Estimates for ideal, clean interfaces

tetragonal TiAl(001) on top of cubic Cu$_{3}$NbSe$_{4}$(100)
functional: surrogate r2SCAN+rVV10
remark: this method failed a lab check: work of separation
work per unit area to separate the interface into two free surfaces: 2.83 J m-2

spinel Co$_{3}$O$_{4}$(100) on top of tetragonal BiOCl(001)
functional: surrogate r2SCAN+rVV10
work per unit area to separate the interface into two free surfaces: 0.74 J m-2